crystal, symmetry, method, bulk modulus [GPa]
Mn2Zr2Ge2C, No. 139, ML-r2SCAN meta-GGA, 123